Compound	Method	Result
Ga₀.₃₁₂₅In₀.₆₈₇₅As/In₀.₁₈₇₅Ga₀.₈₁₂₅As₀.₅Sb₀.₅ heterojunction (substrate: GaAs(001))	ML-HSE06+SOC	predicted bandgap of In₀.₆₈₇₅Ga₀.₃₁₂₅As 0.52 eV
In₀.₂₅Al₀.₇₅As₀.₃₁₂₅Sb₀.₆₈₇₅/AlSb heterojunction (substrate: GaAs₀.₆₂₅Sb₀.₃₇₅(001))	ML-HSE06+SOC	predicted bandgap of In₀.₂₅Al₀.₇₅As₀.₃₁₂₅Sb₀.₆₈₇₅ 1.1 eV
Ge₀.₇₅Si₀.₂₅/AlP₀.₃₇₅As₀.₆₂₅ heterojunction (substrate: Ge(110))	ML-HSE06+SOC	predicted bandgap of Si₀.₂₅Ge₀.₇₅ 0.9 eV
AlSb₀.₅P₀.₅/AlSb₀.₈₇₅P₀.₁₂₅ heterojunction (substrate: InP(001))	ML-HSE06+SOC	predicted bandgap of AlP₀.₅Sb₀.₅ 1.4 eV
Ga₀.₁₈₇₅Al₀.₈₁₂₅P/GaP₀.₇₅As₀.₂₅ heterojunction (substrate: InP(001))	ML-HSE06+SOC	predicted bandgap of Al₀.₈₁₂₅Ga₀.₁₈₇₅P 1.3 eV
Si0.625Ge0.34375Sn0.03125/Si0.25Ge0.75 on Si(001)	ML-HSE06+SOC	predicted bandgap of Si₀.₆₂₅Ge₀.₃₄₃₇₅Sn₀.₀₃₁₂₅ 0.7 eV
Ga₀.₄₃₇₅Al₀.₅₆₂₅As/Ge heterojunction (substrate: Si₀.₀₃Ge₀.₉₇(001))	ML-HSE06+SOC	predicted bandgap of Al₀.₅₆₂₅Ga₀.₄₃₇₅As 1.9 eV
InAs/InSb on InP(110)	ML-HSE06+SOC	predicted bandgap of InAs 0.35 eV
In₀.₁₂₅Al₀.₆₈₇₅Ga₀.₁₈₇₅N/AlN heterojunction (substrate: GaN(101̄0))	ML-HSE06+SOC	predicted bandgap of In₀.₁₂₅Al₀.₆₈₇₅Ga₀.₁₈₇₅N 3.9 eV
Al0.25Ga0.75As0.8125P0.1875/In0.8125Ga0.1875P on InP(001)	ML-HSE06+SOC	predicted bandgap of Al₀.₂₅Ga₀.₇₅As₀.₈₁₂₅P₀.₁₈₇₅ 1.0 eV
GaAs₀.₁₈₇₅P₀.₇₅Sb₀.₀₆₂₅/In₀.₁₈₇₅Al₀.₈₁₂₅As₀.₇₅Sb₀.₂₅ heterojunction (substrate: GaAs(001))	ML-HSE06+SOC	predicted bandgap of GaAs₀.₁₈₇₅P₀.₇₅Sb₀.₀₆₂₅ 1.6 eV
Ga₀.₂₅In₀.₇₅As/AlP₀.₀₆₂₅As₀.₉₃₇₅ heterojunction (substrate: Al₀.₅Ga₀.₅Sb(001))	ML-HSE06+SOC	predicted bandgap of In₀.₇₅Ga₀.₂₅As 0.21 eV
GaN/In0.1875Al0.125Ga0.6875N on GaN(0001)	ML-HSE06+SOC	predicted bandgap of GaN 3.3 eV
In0.5Ga0.5As0.9375Sb0.0625/In0.625Ga0.375As on InP(001)	ML-HSE06+SOC	predicted bandgap of In₀.₅Ga₀.₅As₀.₉₃₇₅Sb₀.₀₆₂₅ 0.55 eV
GaSb/In₀.₁₂₅Al₀.₃₁₂₅Ga₀.₅₆₂₅Sb heterojunction (substrate: GaSb(001))	ML-HSE06+SOC	predicted bandgap of GaSb 0.6 eV
Al0.4375Ga0.5625As0.625P0.375/In0.125Al0.625Ga0.25As on GaAs(110)	ML-HSE06+SOC	predicted bandgap of Al₀.₄₃₇₅Ga₀.₅₆₂₅As₀.₆₂₅P₀.₃₇₅ 1.9 eV
In0.1875Al0.5Ga0.3125N/Cd0.125Zn0.875O on GaN(0001)	ML-HSE06+SOC	predicted bandgap of In₀.₁₈₇₅Al₀.₅Ga₀.₃₁₂₅N 3.3 eV
Al0.125Ga0.875As/GaAs on Si0.5Ge0.5(001)	ML-HSE06+SOC	predicted bandgap of Al₀.₁₂₅Ga₀.₈₇₅As 1.4 eV
GaSb₀.₄₃₇₅As₀.₅₆₂₅/In₀.₁₂₅Al₀.₅₆₂₅Ga₀.₃₁₂₅As₀.₃₁₂₅Sb₀.₆₈₇₅ heterojunction (substrate: GaAs₀.₅₆₂₅P₀.₄₃₇₅(110))	ML-HSE06+SOC	predicted bandgap of GaAs₀.₅₆₂₅Sb₀.₄₃₇₅ 0.6 eV
AlP₀.₅₆₂₅As₀.₄₃₇₅/Ga₀.₃₁₂₅Al₀.₆₈₇₅P heterojunction (substrate: GaAs(001))	ML-HSE06+SOC	predicted bandgap of AlAs₀.₄₃₇₅P₀.₅₆₂₅ 1.9 eV
Mg₀.₉₃₇₅Cd₀.₀₆₂₅S/GaP₀.₁₂₅As₀.₈₇₅ heterojunction (substrate: GaAs(001))	ML-HSE06+SOC	predicted bandgap of Cd₀.₀₆₂₅Mg₀.₉₃₇₅S 4.3 eV
In0.75Al0.25As/Si on Si(110)	ML-HSE06+SOC	predicted bandgap of In₀.₇₅Al₀.₂₅As 0.40 eV
Al₀.₃₇₅Ga₀.₆₂₅As₀.₄₃₇₅P₀.₅₆₂₅/AlAs heterojunction (substrate: GaAs(001))	ML-HSE06+SOC	predicted bandgap of Al₀.₃₇₅Ga₀.₆₂₅As₀.₄₃₇₅P₀.₅₆₂₅ 1.8 eV
Al0.125Ga0.875P/GaAs on Ge(110)	ML-HSE06+SOC	predicted bandgap of Al₀.₁₂₅Ga₀.₈₇₅P 1.8 eV
ZnTe/Al₀.₁₂₅Ga₀.₈₇₅As₀.₂₅Sb₀.₇₅ heterojunction (substrate: ZnTe(001))	ML-HSE06+SOC	predicted bandgap of ZnTe 2.0 eV
Ga₀.₈₇₅In₀.₁₂₅As/Zn₀.₅₆₂₅Cd₀.₄₃₇₅S₀.₉₃₇₅Te₀.₀₆₂₅ heterojunction (substrate: GaAs(001))	ML-HSE06+SOC	predicted bandgap of In₀.₁₂₅Ga₀.₈₇₅As 1.1 eV
In₀.₁₈₇₅Al₀.₅₆₂₅Ga₀.₂₅Sb/GaSb₀.₉₃₇₅As₀.₀₆₂₅ heterojunction (substrate: In₀.₅₅Ga₀.₄₅As(001))	ML-HSE06+SOC	predicted bandgap of In₀.₁₈₇₅Al₀.₅₆₂₅Ga₀.₂₅Sb 0.9 eV
Ga₀.₈₇₅Al₀.₁₂₅Sb/In₀.₈₇₅Ga₀.₁₂₅As₀.₃₇₅P₀.₆₂₅ heterojunction (substrate: In₀.₃₇₅Al₀.₆₂₅As(001))	ML-HSE06+SOC	predicted bandgap of Al₀.₁₂₅Ga₀.₈₇₅Sb 0.7 eV
Ge₀.₅₆₂₅Si₀.₄₃₇₅/Ge₀.₈₄₃₇₅Si₀.₁₅₆₂₅ heterojunction (substrate: Si₀.₂₁₈₇₅Ge₀.₇₈₁₂₅(110))	ML-HSE06+SOC	predicted bandgap of Si₀.₄₃₇₅Ge₀.₅₆₂₅ 1.0 eV
Cd₀.₅₆₂₅Zn₀.₄₃₇₅Se/GaP heterojunction (substrate: GaAs(001))	ML-HSE06+SOC	predicted bandgap of Zn₀.₄₃₇₅Cd₀.₅₆₂₅Se 1.6 eV
In₀.₂₅Al₀.₁₂₅Ga₀.₆₂₅As/Ge heterojunction (substrate: Si(001))	ML-HSE06+SOC	predicted bandgap of In₀.₂₅Al₀.₁₂₅Ga₀.₆₂₅As 0.9 eV
In₀.₁₂₅Ga₀.₈₇₅As₀.₁₈₇₅Sb₀.₈₁₂₅/In₀.₅₆₂₅Al₀.₂₅Ga₀.₁₈₇₅As heterojunction (substrate: InAs₀.₀₆₂₅P₀.₉₃₇₅(001))	ML-HSE06+SOC	predicted bandgap of In₀.₁₂₅Ga₀.₈₇₅As₀.₁₈₇₅Sb₀.₈₁₂₅ 0.49 eV